# Values estimated by a neural network (not first-principles results)

[ML-r²SCAN+rVV10, quasi-harmonic to first order] orthorhombic Ca5Al2Sb6 (Pbam, #55): direction-averaged linear expansion coefficient α_L(300 K) computed with the r2SCAN functional = 13.4 ×10⁻⁶ K⁻¹
[ML-DFT (r2SCAN)] amorphous Zn45In35Ga12Ge8 oxide (remark: a learned potential made the glass): static relative permittivity ε_r = 13.7
[ML-PBE0] FrErS2 (I-42d): total (electronic + ionic) dielectric constant = 8.1
[ML-DFT (r2SCAN)] tetragonal LaFeRh2(1 1 1) slab (P4/mmm, #123): E_surf = 1.12 J m⁻²
[ML-hybrid DFT (HSE06)] tetragonal GaAlP2 (P-4m2, #115), beryllium atom occupying an aluminum lattice site (BeAl) (remark: further charges may be stable): acceptor ionization energy (0/-1) = 0.03 eV
[ML-DFT (r2SCAN)] rhombohedral YAl9Ga2N12 (R-3, #148): isotopically pure average lattice thermal conductivity at 300 K (r2SCAN, BTE) = 26.1 W m-1 K-1
[ML-DFT (r2SCAN)] amorphous As59Sc32La9 oxynitride with 23% N (remark: a learned potential made the glass): formation energy per atom (ΔE_f) = -2.22 eV/atom
[ML-r²SCAN+rVV10] InGeTe3 in bilayer form (remark: this method failed a lab check): work of adhesion (W_ad) = 0.264 J m⁻²
[ML-DFT (r2SCAN)] ZrSbO4 (P21/c), (11-1) surface: energy of hydrogen adsorption with the regularized-restored SCAN (r²SCAN) functional = -0.19 eV
[ML-DFT (r2SCAN)] trigonal ZnCa2O3(01-11) slab (P-3m1, #164): ionization potential (IP) = 4.35 eV
[ML-DFT (r2SCAN)] hexagonal TaAuRh (P6_3/mmc, #194): ΔE_f = -0.30 eV/atom
[ML-HSE06 + SOC] In0.4375Ga0.5625As0.125P0.875/In0.5Al0.5P on GaAs(001) (remark: this method failed a lab check): band offset CBM(second layer) − CBM(first layer) = 0.02 eV
[ML-r²SCAN with HSE06 band edges] 6H-SiC(0001)–NiZn interface (remark: this method failed a lab check): E_c − E_F at the interface = 1.13 eV
[ML-hybrid DFT (HSE06)] Cu3GeAu5Se5S (P2/c): predicted E_g = 1.10 eV
[ML-RPBE] orthorhombic Pt4ZnB4(0 0 1) slab (Immm, #71): DFT-RPBE adsorption energy E_ads of C = 3.33 eV
[ML-DFT (r2SCAN)] Ca3N2 (P-4c2), (001) surface: E_surf = 0.86 J m⁻²